Rh-Cu-Ga compound Rh2Cu2Ga3 in R-3m by ML-r2SCAN -> Young's modulus E 113 GPa
LiCu3S2 (lithium copper sulfide) in C2/m by ML-r2SCAN -> rate of change of the band gap with pressure 31 meV/GPa
SrLa2GaO (strontium lanthanum gallium oxide) in P4/mmm by ML-r2SCAN+rVV10 -> interband imaginary permittivity ε″ at 0.5 eV 14.4
Y-Co-Ga compound Y4CoGa12 in Im-3m by ML-r2SCAN -> plasmonic quality factor −ε_1/ε_2 at 633 nm 0.13
Y3Ir2SbZn3 in P-62m by ML-r2SCAN -> resistivity–mean free path product along the best axis 12.6 ×10⁻¹⁶ Ω m²
Pd-In-Ga compound Pd6In5Ga in Cmmm by ML-r2SCAN -> wavelength of the dip in reflectivity 540 nm
Sr2RhCu3 in Cm by ML-r2SCAN -> Young's modulus E 64 GPa
Bi2PtTe2 (bismuth platinum telluride) in Ibam by ML-r2SCAN -> lowest principal unscreened plasma frequency 2.32 eV